Learned estimates of DFT results:

ML-r2SCAN meta-GGA run on iron cobalt tin germanide (Fe2CoSnGe2) (No. 216) finished: reflectance at 550 nm = 52 %